A fitted model's guesses for possibly hypothetical materials (not first-principles results):

With ML-r2SCAN with HSE06 band edges, we obtain for an oxygen vacancy defect in triclinic C14H15ClN2OPd [P-1] (remark: further charges may be stable) an ε(0/-1) − E_v of 3.20 eV.
Calculations on K vacancy in K3SbO4 [P2/c] with ML-r2SCAN with HSE06 band edges (remark: further charges may be stable) yield an ε(0/-1) − E_v of 1.33 eV.